At the ML-hybrid DFT (HSE06) level, LaNaP4O12 (P21/c) shows an electronic permittivity of 2.50.

At the ML-DFT (r2SCAN) level, monoclinic BiKP4O12 (P2_1/c, no. 14) shows an electronic permittivity by r2SCAN of 2.77.

According to ML-hybrid DFT (HSE06), Tb$_{15}$BrO$_{22}$ (P$\bar{3}$m1) has an electronic permittivity of 3.75.

At the ML-HSEsol level, GaPO$_{4}$ (P2/c) shows an electronic permittivity of 2.50.